Calculated results with some random noise added

InGaZnO4 (space group P2/m), Li_Zn-N_O pair, an ordered alloy / approximate HSE06 (remark: the host may rearrange around Li_Zn–N_O(+6); Li_Zn–N_O(+6) may not be converged; N_O(+5) may not be converged) / pair binding energy for a Fermi level at the valence band's top 1.25 eV
o-HfO2 (space group Pca21), Ta_Hf-H_i pair / approximate HSE06 / binding energy (positive if they attract) (Ta_Hf(-1) + H_i(-1) → Ta_Hf–H_i(-2)) 0.26 eV
MgO, interstitial Ca atom [+2], rock-salt / approximate HSE06 (remark: r2SCAN's barrier changed by -0.37 eV from the smaller supercell to the larger, so it may not be converged in the cell's size; In r2SCAN a form with the displaced host atom further from the guest, or the host further rearranged, lies up to 0.2 eV below the lowest compact form) / migration barrier (in all three dimensions) 1.93 eV
quartz-type GeO2, Hf on Ge's site next to Hf on Ge's site / approximate HSE06 / binding energy at E_F = the conduction band's bottom -0.22 eV
β-Ga2O3, Al on the Ga sublattice and an empty Ga lattice site on neighbouring sites / approximate HSE06 (remark: Al_Ga–v_Ga can rearrange into a lower defect; v_Ga can rearrange into a lower defect) / energy gain upon Al_Ga(0) + v_Ga(-3) → Al_Ga–v_Ga(-3) 0.21 eV
GaAs (space group F-43m), substitutional Se on the As sublattice diffusing with a As vacancy [+2], zinc-blende / approximate r2SCAN (remark: The guest and the vacancy have formal charges of one sign, so they may repel, and be kept together only by the definition) / hopping barrier for long-range diffusion (in all three dimensions) 2.38 eV
Ge-I, 1NN complex of substitutional N on the Ge site with C substituting for Ge / approximate HSE06 / complex binding energy for total charge -1 -0.01 eV
YF3 (space group Pnma), Cu in interstitial configuration [+1], orthorhombic / approximate r2SCAN / migration barrier (along [0 1 0]) 0.3 eV
hexagonal La2O3, N_O-V_O pair / approximate HSE06 (remark: a level of N_O–v_O may be missing) / transition level above valence band (+1/0) 3.72 eV
wurtzite ZnO, nearest-neighbor pair of a Li_i interstitial and Ag on the Zn site / approximate HSE06 / binding energy (positive if they attract) (Ag_Zn(-1) + Li_i(+1) → Ag_Zn–Li_i(0)) 0.81 eV
C (space group Fd-3m), interstitial Ru diffusion, diamond-cubic, charge 0, unpaired electrons: 2 / approximate HSE06 (remark: If the spin changes on the way, to 0 unpaired electrons, the barrier in r2SCAN could be as low as 4.01 eV; If the spin changes on the way, to 0 unpaired electrons, the barrier in HSE06 could be as low as 3.85 eV) / migration barrier (in all three dimensions) 4.45 eV
AlAs, Ca_Al-V_Al pair carrying total charge -4, zinc-blende / approximate HSE06 (remark: The guest and the vacancy have formal charges of one sign, so they may repel, and be kept together only by the definition; In r2SCAN a form with the empty site further from the guest, or the host further rearranged, lies up to 0.1 eV below the lowest compact form; The r2SCAN search in 216 sites also met a path whose top is at only about 1.5 eV) / migration enthalpy (in all three dimensions) 1.99 eV
bixbyite Y2O3, complex of Ge at an Y site and an extra, interstitial O atom / approximate HSE06 (remark: the host may rearrange around Ge_Y–O_i(+3)) / charge-conserving binding energy for Ge_Y(+1) + O_i(+2) → Ge_Y–O_i(+3) 0.9 eV
wurtzite GaN, Be on Ga's site next to Zn on Ga's site / approximate HSE06 / fixed-charge binding energy for Be_Ga(0) + Zn_Ga(-1) → Be_Ga–Zn_Ga(-1) 0.23 eV
α-quartz SiO2, Hf on Si's site next to N on O's site / approximate HSE06 / transition level above valence band (+2/+1) 1.19 eV
diamond cubic Si (space group Fd-3m), substitutional Sb on the Si site directly beside the Au-on-Si substitution / approximate HSE06 / binding energy with pair and constituents neutral 0.96 eV
orthorhombic NiSi, He on interstitial sites / approximate r2SCAN / hopping barrier for long-range diffusion (along [0 1 0]) 0.79 eV
m-ZrO2, nearest-neighbor pair of substitutional Ti on the Zr sublattice and Ge at a Zr site / approximate HSE06 / transition level above valence band (-2/-3) 4.45 eV
zinc-blende SiGe, B on Ge's site next to Sb on Si's site, an ordered alloy / approximate HSE06 / complex binding energy for total charge 0 0.31 eV
bixbyite In2O3, extra O atom between lattice sites and a single Hf atom replacing In on neighbouring sites / approximate HSE06 / binding energy for E_F pinned at mid-gap 0.28 eV
Hf0.5Zr0.5O2 in hafnia's polar orthorhombic form, with Hf and Zr in alternate (001) planes, Mg on Hf's site next to Sc on Hf's site / approximate HSE06 (remark: the host may rearrange around Mg_Hf–Sc_Hf(+2); the host may rearrange around Mg_Hf–Sc_Hf(+1)) / transition level below conduction band (+2/+1) 4.77 eV
4H-SiC (space group P63mc), complex of substitutional Al on the Si sublattice and a vacant Si site / approximate HSE06 (remark: Al_Si–v_Si(-4) may not be converged; Al_Si–v_Si can rearrange into a lower defect; v_Si can rearrange into a lower defect) / binding energy (positive if they attract) (Al_Si(-1) + v_Si(-3) → Al_Si–v_Si(-4)) -0.95 eV
h-BN (space group P63/mmc), Be in place of one B atom next to Be in place of one B atom / approximate HSE06 / binding energy (positive if they attract) (Be_B(-1) + Be_B(-1) → Be_B–Be_B(-2)) -1.15 eV
ZnS (space group F-43m), Ga hopping via vacancies, zinc-blende, on Zn's site, paired with a vacancy of Zn, charge -1 / approximate r2SCAN / migration barrier (in all three dimensions) 1.73 eV